A fitted model's guesses for known or invented materials (not simulated directly)

ML-r2SCAN+rVV10 with HSE06 band edges gives Si vacancy in Sr2SiS4 [P21/m] (in the growth that favours it most) (remark: further charges may be stable) a formation energy E_f of the defect with charge +2 for a Fermi level at the top of the valence band of -0.40 eV. ML-r2SCAN with HSE06 band edges predicts that a rubidium interstitial in KRbSc₃O₁₀ [C2/m, #12] (Δμ at the growth limit of lowest defect ΔHf) (remark: further charges may be stable) has a formation energy E_f of the defect with charge +2 for a Fermi level at the top of the valence band of 0.74 eV. ML-r2SCAN with HSE06 band edges gives Li on Ca's site in Ca2AgBiS4 [Fmm2] (in the growth that favours it most) (remark: further charges may be stable) a formation energy E_f of the defect with charge +2 for a Fermi level at the top of the valence band of 1.24 eV. ML-r2SCAN+rVV10 with HSE06 band edges gives a boron interstitial in AgBTe₂ [I4̄2d, #122] (Δμ at the growth limit of lowest defect ΔHf) (remark: further charges may be stable) a formation energy E_f of the defect with charge +2 for a Fermi level at the top of the valence band of 3.21 eV. ML-r2SCAN+rVV10 with HSE06 band edges gives interstitial Bi in CsRbNaBi [P-3m1] (in the growth that favours it most) (remark: further charges may be stable) a formation energy E_f of the defect with charge +2 for a Fermi level at the top of the valence band of 1.22 eV. ML-r2SCAN with HSE06 band edges predicts that oxygen replacing sulfur in Na₂S (sodium monosulfide) [Fm3̄m, #225] (Δμ at the growth limit of lowest defect ΔHf) (remark: further charges may be stable) has a formation energy E_f of the defect with charge +2 for a Fermi level at the top of the valence band of 0.37 eV. ML-r2SCAN+rVV10 with HSE06 band edges gives Mg on Ca's site in CaSe [Fm-3m] (in the growth that favours it most) (remark: further charges may be stable) a formation energy E_f of the defect with charge +2 for a Fermi level at the top of the valence band of 1.25 eV. ML-r2SCAN with HSE06 band edges gives magnesium on the sulfur site in MgBeS₂ [Pna2₁, #33] (Δμ at the growth limit of lowest defect ΔHf) (remark: further charges may be stable) a formation energy E_f of the defect with charge +2 for a Fermi level at the top of the valence band of -1.78 eV. ML-r2SCAN with HSE06 band edges gives interstitial Mg in MgSiO3 [R-3] (in the growth that favours it most) (remark: further charges may be stable) a formation energy E_f of the defect with charge +2 for a Fermi level at the top of the valence band of -4.32 eV. ML-r2SCAN with HSE06 band edges gives tantalum replacing strontium in BaSr₃F₈ [Pm3̄m, #221] (Δμ at the growth limit of lowest defect ΔHf) (remark: further charges may be stable) a formation energy E_f of the defect with charge +2 for a Fermi level at the top of the valence band of -7.98 eV. ML-r2SCAN+rVV10 with HSE06 band edges gives O on S's site in HgZn2S3 [Cc] (in the growth that favours it most) (remark: further charges may be stable) a formation energy E_f of the defect with charge +2 for a Fermi level at the top of the valence band of 1.45 eV. ML-r2SCAN with HSE06 band edges predicts that a missing platinum atom in In₇SiPtO₈ [F4̄3m, #216] (Δμ at the growth limit of lowest defect ΔHf) (remark: further charges may be stable) has a formation energy E_f of the defect with charge +2 for a Fermi level at the top of the valence band of -0.18 eV.